{"formula": "Ga5CuTe8", "sg": "C2", "xc": "ML-DFT-r2SCAN", "stiffness coefficient c66 [GPa]": 31}
{"formula": "Ga2Te6As6S", "sg": "Cmc21", "xc": "ML-r2SCAN shifted to the HSE06 gap", "long-wavelength refractive index": 4.0}
{"formula": "Am2NpC4", "sg": "Pbam", "xc": "ML-DFT-r2SCAN", "Fermi-level DOS including spin-orbit effects [per eV per atom]": 0.7}
{"formula": "PuYAc2Se6", "sg": "Cmcm", "xc": "ML-r2SCAN+rVV10", "energy offset ΔE to the next same-spin valence band [eV]": 0.05}
{"formula": "Zr (10-11) (P6_3/mmc)/Nb (10-10) (P6_3/mmc) stack, coincidence cell 3", "xc": "ML-r2SCAN+rVV10", "Φ(Zr) − Φ(Nb) [eV]": -0.4}
{"formula": "AgKF5", "sg": "P4/n", "xc": "ML-DFT-r2SCAN", "predicted dE_g/d ln V [eV]": 0.7}
{"formula": "Rb3YTa2O8", "sg": "P-3m1", "xc": "ML-r2SCAN shifted to the HSE06 gap", "n_⊥c (λ = 589 nm)": 1.8}
{"formula": "Sn3Zr", "sg": "I4/mmm", "xc": "ML-DFT-r2SCAN", "volume-normalized absorption cross section of a small nanosphere in water (700–1350 nm) [μm²/μm³]": 3.4}
{"formula": "CaZnPF", "sg": "P3m1", "xc": "ML-DFT-r2SCAN", "in-plane electron effective mass m*_ab [m_e]": 0.3}
{"formula": "BiRhS", "sg": "P213", "case": "P on S's site, in the growth that favours it most", "xc": "ML-r2SCAN with HSE06 band edges", "remark": "further charges may be stable", "formation energy at the VBM for charge state -1 [eV]": 1.5}
{"formula": "Si0.5Ge0.5/Si0.875Ge0.125 on Si(110)", "xc": "ML-HSE06+SOC", "predicted band gap of Si0.875Ge0.125 [eV]": 1.0}
{"formula": "V2AgPS10", "sg": "C2/c", "xc": "ML-r2SCAN+rVV10", "predicted dE_g/d ln V [eV]": 1.2}